Machine-learning estimates, not calculations

Calculations on interstitial C atoms [-2] in SiGe, ordered as zinc blende (the real alloy is random) with surrogate r2SCAN yield a long-range migration barrier of 0.95 eV.
Calculations on Ge(i) carrying total charge 0 in zinc-blende ZnS with surrogate HSE06 yield a hopping barrier for long-range diffusion of 0.84 eV.